Surrogate-model predictions

Task: estimate the estimated HSE06 result for Ge on Al's site next to Ni on Al's site in rhombohedral perovskite LaAlO3.
Answer: energy released by the reaction Ge_Al(+1) + Ni_Al(+1) → Ge_Al–Ni_Al(+2) -0.04 eV

Task: estimate the ML-HSE06 result for an empty Mo lattice site adjacent to a single Si atom replacing Mo in 2H-MoS2 (remark: shallow levels aren't counted).
Answer: -1/-2 charge-state transition energy above the VBM 0.59 eV